Estimated by a model fitted to DFT

Within ML-HSE06, one C atom in place of a host Hf atom immediately neighbouring Si substituting for Hf in HfO2 (space group Pca21) (remark: shallow levels aren't counted) is found to have an energy of the +1/0 transition above the valence band top of 1.13 eV.

Cu at an Al site beside Ca replacing an Al atom in α-Al2O3 was studied in estimated HSE06, where its binding energy (positive if they attract) (Ca_Al(-1) + Cu_Al(0) → Ca_Al–Cu_Al(-1)) equals 0.58 eV.

Within surrogate r2SCAN, interstitial Ge in charge state +4 in In2O3 (space group Ia-3) (bixbyite) is found to have a migration barrier of 1.48 eV.

Within ML-HSE06, the Ti_Hf substitutional defect in the first coordination shell of a single Ca atom replacing Zr in HfZrO4 (space group Pc) (an ordered alloy) (remark: shallow levels aren't counted) is found to have a transition level below conduction band (0/-2) of 4.33 eV.

Within estimated HSE06, a vacancy of Si next to interstitial Cr in zinc-blende SiC is found to have a binding energy associated with v_Si(0) + Cr_i(+1) → v_Si–Cr_i(+1) of 3.77 eV.

Within ML-HSE06, the Be_B-Ta_B pair in cubic BAs (space group F-43m) is found to have a binding energy (Fermi level at mid-gap) of 0.75 eV.

Within ML-estimated HSE06, a nearest-neighbor pair of interstitial Cu and Re on the Zr site in monoclinic ZrO2 (space group P21/c) is found to have a binding energy for E_F pinned at the conduction band's bottom of 0.63 eV.

Within ML-estimated HSE06, N on O's site next to Sc on Sn's site in rutile SnO2 (space group P42/mnm) is found to have a binding energy (positive if they attract) (between neutral defects) of 0.45 eV.

Within ML-predicted HSE06, a complex of substitutional B on the Si site and Mn on the Hf sublattice at nearest-neighbour separation in HfSiO4 (space group I41/amd) (remark: shallow levels aren't counted) is found to have a E_C − ε(-1/-2) of 4.19 eV.

A complex of aluminum substituting for boron and a W_B substitution in BN (space group F-43m) was studied in ML-predicted HSE06, where its energy released by the reaction Al_B(0) + W_B(+3) → Al_B–W_B(+3) equals -0.05 eV.

Within ML-HSE06, the Al_Sn-Nb_Sn pair in alpha-SnO (space group P4/nmm) is found to have a stabilization energy of the pair in Al_Sn(0) + Nb_Sn(+1) → Al_Sn–Nb_Sn(+1) of 0.04 eV.

Interstitial Cr next to interstitial Cu in silicon was studied in estimated HSE06, where its energy gain upon Cr_i(0) + Cu_i(0) → Cr_i–Cu_i(0) equals 0.66 eV.

A nearest-neighbor pair of Mg in place of one Cu atom and Fe substituting for Cu in cuprite Cu2O was studied in estimated HSE06, where its complex binding energy with E_F at the conduction band's bottom equals 0.21 eV.

Sr substituting for In in the first coordination shell of a vacant In site in zinc-blende InP was studied in ML-predicted HSE06, where its binding energy evaluated at the valence band's top equals 1.57 eV.

Interstitial Cd atoms in the +2 charge state in β-Ga2O3 was studied in ML-estimated r2SCAN, where its diffusion barrier equals 0.58 eV.

Mobile interstitial W carrying total charge +1 in InGaAs2 (space group P-4m2) (ordered zinc-blende) was studied in surrogate HSE06, where its activation energy for migration equals 0.82 eV.